# Learned estimates of DFT results for real and hypothetical materials (not calculations)

ML-r2SCAN run on C7H5NO4 [P-1], neutral missing carbon atom (VC), C-rich growth conditions finished: defect formation energy without geometry optimisation = 6 eV
ML-r2SCAN run on ZnMnCr4S8 [F-43m], neutral S vacancy, S-rich finished: defect formation energy without geometry optimisation = 3.9 eV